## monoclinic Hf5Ti2In5(100) surface (C2/m)
ML-RPBE results
adsorption energy of Cl by RPBE: -2.2 eV

## tetragonal ErMo2Al4(101) surface (I4/mmm)
ML-RPBE results
adsorption energy of C by RPBE: 1.7 eV

## rhombohedral Mo3C2(0001) surface (R-3m)
an ML model of the study of adsorption in HSE06 (starting from r²SCAN's structures) results
adsorption energy of H by HSE06: -0.9 eV

## monoclinic Ca4Al9CoCu2Sn8(010) surface (Cm)
ML-RPBE results
adsorption energy of Cl by RPBE: -1.8 eV

## tetragonal BeSnAs2(110) surface (I-42d)
ML-RPBE results
adsorption energy of C by RPBE: 3.6 eV

## monoclinic Ba5SrPd4(110) surface (C2/m)
ML-r2SCAN results
adsorption energy of F by r2SCAN: -2.9 eV

## La4SnSi (P-1), (11-1) surface
an ML model of the study of adsorption in HSE06 (starting from r²SCAN's structures) results
adsorption energy of H by HSE06: -1.0 eV

## trigonal Fe2SnGe(11-20) surface (P-3m1)
ML-RPBE results
adsorption energy of N by RPBE: 0.0 eV

## orthorhombic Au2LaGe(112) surface (Cmcm)
ML-RPBE results
adsorption energy of OH by RPBE: -1.0 eV

## TaNiSn (Pnma), (101) surface
ML-RPBE results
adsorption energy of CH3 by RPBE: 0.2 eV

## tetragonal GdZrGe(101) surface (I4/mmm)
ML-RPBE results
adsorption energy of N by RPBE: -2.4 eV

## tetragonal CeGaNiS3(001) surface (P-4m2)
an ML model of the study of adsorption in HSE06 (starting from r²SCAN's structures) results
adsorption energy of N by HSE06: 1.7 eV